Formula & Method & Unrelaxed interfacial cleavage energy [J/m²] \\
\hline
Ti₃C₂Cl₂/ML MoSi₂N₄ contact & ML-r²SCAN+rVV10 & 0.29 \\